{"compound": "ScSe (100) covered by VRh3 (100)", "method": "ML-r²SCAN+rVV10", "shortest distance across [Å]": 2.48}
{"compound": "Ba5P4", "space_group": "Pnma", "method": "ML-r²SCAN+rVV10", "mean phonon frequency [cm-1]": 130}
{"compound": "AlTaO4", "space_group": "P2/c", "system": "at 300 K", "method": "ML-DFT (r2SCAN)", "lattice thermal diffusivity [mm²/s]": 4.1}
{"compound": "NaAgCa2Br6", "space_group": "R3", "method": "ML-r²SCAN+rVV10", "distance to the next conduction band [eV]": 1.26}
{"compound": "CuHfRh", "space_group": "P4/nmm", "method": "ML-DFT (r2SCAN)", "elastic constant (C66) [GPa]": 97.2}
{"compound": "Co32Ni15Cu", "space_group": "Cm", "method": "ML-DFT (r2SCAN)", "density [g/cm³]": 9.2}
{"compound": "Ba2MnHfTe5", "space_group": "Cmc21", "method": "ML-r²SCAN+rVV10", "longitudinal sound speed [km/s]": 3.01}
{"compound": "BaNi2Si2O7", "space_group": "Cmcm", "system": "at 300 K", "method": "ML-DFT (r2SCAN)", "median speed (heat carriers) [km/s]": 2.74}
{"compound": "CaCoC4", "space_group": "P-1", "method": "ML-DFT (r2SCAN)", "cohesive energy [eV/atom]": 6.15}
{"compound": "Ba7Hf(BO3)6", "space_group": "R-3", "method": "ML-DFT (r2SCAN)", "mean longitudinal polar phonon [meV]": 46.7}
{"compound": "WFe2CoP2", "space_group": "Pmn21", "method": "ML-DFT (r2SCAN)", "states at Fermi level with spin-orbit coupling [per eV per atom]": 0.432}
{"compound": "Be3In2O6", "space_group": "P21/m", "method": "ML-r²SCAN + spin-orbit coupling", "conduction spin splitting [meV]": 0.0}
{"compound": "BP (110) covered by Na2Se (110)", "method": "ML-r²SCAN+rVV10", "shortest distance across [Å]": 2.17}
{"compound": "BaAuSn3", "space_group": "I4mm", "method": "ML-DFT (r2SCAN)", "formation energy with spin-orbit coupling [eV/atom]": -0.56}
{"compound": "Ra(AlF4)2", "space_group": "C2/m", "system": "interstitial F", "method": "ML-hybrid DFT (HSE06)", "remark": "further charges may be stable", "transition level below conduction band (0/-1) [eV]": 6.54}
{"compound": "ZnP2", "space_group": "C2/c", "method": "ML-DFT (r2SCAN)", "Young's modulus [GPa]": 125}
{"compound": "(GeS2)(S12)", "space_group": "R-3m", "method": "ML-r²SCAN+rVV10 shifted to the HSE06 gap", "refractive index at 589 nm (across c)": 2.50}
{"compound": "Pr6Y2Zn5Si11", "space_group": "P-62c", "method": "ML-DFT (r2SCAN)", "universal anisotropy index": 0.115}
{"compound": "BaMg3TiN4", "space_group": "Cm", "system": "substitutional C on the N site, in the growth that favours it most", "method": "ML-r²SCAN with HSE06 band edges", "remark": "further charges may be stable", "formation energy with Fermi level at valence band top (charge 0) [eV]": 2.05}
{"compound": "SrAu2P4", "space_group": "Fddd", "method": "ML-DFT (r2SCAN)", "interband ε2 (0.75 eV)": 0.96}
{"compound": "AgIrSnO4", "space_group": "Imma", "system": "at 300 K", "method": "ML-DFT (r2SCAN)", "tunnelling percent of conductivity": 7.7}
{"compound": "K3InO3", "space_group": "C2/m", "method": "ML-DFT (r2SCAN)", "elastic constant (C33) [GPa]": 68}
{"compound": "Pd2Co5Al", "space_group": "I4/mmm", "system": "neutral vacant Co site", "method": "ML-DFT (r2SCAN)", "change of the net moment by a vacancy [μB]": -1.756}
{"compound": "CrBe7Sn8In16", "space_group": "I-4", "method": "ML-DFT (r2SCAN)", "volume [Å³/atom]": 24.8}